Surrogate-model predictions

ferroelectric orthorhombic hafnium dioxide, Lu replacing Hf neighboring As replacing O; estimated HSE06 hybrid DFT (remark: shallow levels aren't counted); charge-state transition level (6+/4+) referenced to the VBM: 1.16 eV